Neural-network predictions for materials that may not exist (not simulated directly):

When WP2 on Si(001), with segregated Pd is calculated with ML-r²SCAN with HSE06 band edges (remark: this method failed a lab check), the electron barrier height is 0.57 eV.

We ran ML-r²SCAN with HSE06's shift on a-Te-Ge-Se (28 at.% Ge and 23 at.% Se, balance Te) (remark: a learned potential made the glass; this method failed a lab check) and found that its predicted optical gap E_opt from Tauc extrapolation is 0.78 eV.

We ran ML-r²SCAN+rVV10 with HSE06 band edges on W(110)/Ta₂O₅(100) and found that its electron barrier height is 1.14 eV.

When amorphous strontium germanium oxide (Ge/(Sr+Ge) = 0.45) is calculated with an ML model of a learned potential, the volumetric mass density is 4.20 g/cm³.

We ran ML-r²SCAN on C24H22Cl2N4O6 (Pmc21) (at 300 K) and found that its lattice contribution to thermal conductivity in the isotopically pure limit is 1.53 W/(m K).

We ran ML-r²SCAN+D3 on a-S-Ge-Te (19 at.% Ge and 19 at.% Te, balance S) (remark: a learned potential made the glass) and found that its predicted band gap Eg excluding band-tail states is 1.73 eV.

We ran ML-r²SCAN on GaO(OH) (R3m) (remark: without LO-TO splitting) and found that its highest Γ-point phonon frequency is 2852 cm-1.

When the (310) facet of monoclinic La₂MgPdO₆ (P2₁/c) (from the bulk band edges) is calculated with ML-HSE, the ionization energy is 6.84 eV.

When the (113) facet of orthorhombic Fe₅Rh (Cmmm) is calculated with ML-r²SCAN, the surface energy per unit area is 2.58 J/m^2.

We ran ML-HSE06 with spin–orbit coupling on the Ga₀.₃₁₂₅Al₀.₆₈₇₅Sb/In₀.₁₈₇₅Al₀.₈₁₂₅As₀.₆₈₇₅Sb₀.₃₁₂₅ heterojunction (substrate: GaAs(001)) (remark: this method failed a lab check) and found that its valence-band offset (Al₀.₆₈₇₅Ga₀.₃₁₂₅Sb minus In₀.₁₈₇₅Al₀.₈₁₂₅As₀.₆₈₇₅Sb₀.₃₁₂₅) is 0.70 eV.

When P4/mcc NbTe4(111) on C2/m CuNbO3(021) is calculated with ML-r²SCAN+rVV10 with HSE06 band edges (remark: this method failed a lab check), the electron barrier height is 0.57 eV.

We ran ML-HSE on hexagonal Al₃ZnTe₇Au₄ (P6₃/mmc) and found that its predicted band gap Eg is 0.00 eV.

We ran ML-r²SCAN+U+rVV10 and HSE06 on tetragonal Rb₃CoBr₅ (I4/mcm) and found that its static εr is 5.79.

We ran ML-r²SCAN+D4 on Ca2C (R-3m) and found that its predicted band gap Eg is 0.00 eV.

When LaSF(001) [P4/nmm] covered by TiC(100) [Fm-3m] is calculated with ML-r²SCAN+rVV10 with HSE06 band edges (remark: this method failed a lab check), the electron barrier height is 0.16 eV.

We ran ML-r²SCAN on the CoSi₂/c-BN(001) interface and found that its interface energy E_int is 3.69 J/m^2.

When Fe5V6Zn (Immm) is calculated with ML-r²SCAN, the plasma energy is 3.51 eV.

We ran ML-HSEsol on trigonal Lu₂MgIn₂Se₅ (P3m1) and found that its formation energy per atom is -1.39 eV per atom.

We ran ML-r²SCAN on EuFe2N2 (I4/mmm) (remark: without LO-TO splitting) and found that its highest Γ-point phonon frequency is 623 cm-1.

When amorphous Sb23P4Te73 is calculated with ML-r²SCAN+rVV10 (remark: a learned potential made the glass), the formation energy relative to the pure elements is 0.06 eV per atom.

We ran an ML model of a learned potential on a-Sb-Te (43 at.% Te, balance Sb) and found that its volumetric mass density is 6.09 g/cm³.

We ran ML-r²SCAN on triclinic CaWON₂ (P1) (remark: without LO-TO splitting) and found that its highest Γ-point phonon frequency is 1048 cm-1.

We ran ML-r²SCAN, quasi-harmonic to first order on monoclinic Sc₂Ga₂Ge₃ (C2/m) and found that its r²SCAN orientation-averaged coefficient of linear thermal expansion at 300 K is 13.1 ppm/°C.

We ran ML-r²SCAN+rVV10 on CuPd(110)/V₂C(111) (remark: this method failed a lab check) and found that its interfacial work of separation is 3.55 J/m^2.